Throughout this document, values are a machine-learned model's estimates of what the named functional would produce, not calculations or measurements. Some random noise has been added.

If you need the binding energy (positive if they attract) (between neutral defects) for interstitial Cu next to interstitial N in diamond cubic Si (Fd-3m), ML-HSE06 gives 1.7 eV.
The binding energy (positive if they attract) (between neutral defects) for the Ge_B–Se_As center in cubic boron arsenide, according to ML-HSE06, is about 0.47 eV.
The ML-r²SCAN bulk-to-interface transfer energy (dopant energy at the best interface site minus that in the semiconductor) for a single Cr interstitial at the buried interface of Ni (fcc)-covered SiGe(110) (remark: an idealized interface) is -1.51 eV.
We report the ML-HSE06 binding energy E_b for neutral pair from neutral constituents (positive = bound) for the Ti interstitial next to substitutional Re in Si as 2.3 eV.
Within ML-r²SCAN+rVV10, the work of separation after relaxation for the Cu(001)/MoB(112) (α-MoB type) boundary decorated with 7.8 atoms of F per square nanometre (remark: this method has passed no lab check, and failed one on pairs that react) comes to 1.5 J m⁻².
In the case of Pt on C's site next to interstitial Li in C (Fd-3m), the association energy (> 0 is attractive) for neutral pair from neutral constituents from ML-HSE06 is about 3.0 eV.
In ML-r²SCAN, the work of separation (relaxed separated slabs minus the joined interface, per unit area, with the impurity on its preferred side) associated with Mg(0001)/YSi(010) (CrB type) with 1.2e15 O atoms per square centimetre between film and substrate (remark: not checked against measurements) is 1.50 J m⁻².
The ML-r²SCAN value of the segregation energy for Te at a site normally held by Si at the interface of Si(110) with an overlayer of WB (remark: an idealized interface) is about -2.30 eV.
Note that the ML-r²SCAN relaxed work of separation for Cu(001) on ZrO2-ended BaZrO₃(001) (cubic perovskite type) with N impurities at 8.0e14 cm⁻² between them (remark: not checked against measurements) is about 0.27 J m⁻².
Based on ML-HSE06, the pair binding energy for neutral defects (energy cost of separating the pair) for As on Si's site next to B on Ge's site in zinc-blende SiGe (F-43m, an ordered alloy) is estimated at 1.11 eV.
For As on N's site next to Ba on B's site in h-BN (P63/mmc), ML-HSE06 gives the E_bind for neutral defects (energy released on pairing) as 2.34 eV.
The binding energy of the complex (energy released on pairing) for neutral defects for a substitutional barium impurity at the gallium site paired with a substitutional sodium impurity at the gallium site in GaSb (gallium antimonide), according to ML-HSE06, is 1.23 eV.
